Surrogate-model predictions for materials that may not exist

[ML-r2SCAN meta-GGA] La5YSe6 (space group C2/m): shear modulus μ = 33.1 GPa
[ML-r2SCAN meta-GGA] ordered Mg₂Zr₀.₁₂₅Ti₀.₈₇₅O₄ (space group C2): shear modulus μ = 80 GPa